At the ML-r²SCAN+rVV10 level, K4HgAs2 (R-3m) shows a hole effective mass m_h* of 3.7 m₀.
According to ML-DFT-r2SCAN, Sr6Zr2Sn3PbO18 (Cc) has a hole effective mass m_h* of 3.21 m₀.
At the ML-r²SCAN+U level, Rb3Ag(PO4)2 (P-1) shows a hole effective mass m_h* of 8.3 m₀.
At the ML-r²SCAN+rVV10 level, RbPbSb (P63mc) shows a hole effective mass m_h* of 0.308 m₀.